Cs3Be2Se4 (Pnma) (calculated at 300 K) was studied in ML-r2SCAN+rVV10, where its frequency at 50% cumulative lattice thermal conductivity equals 22 cm^-1.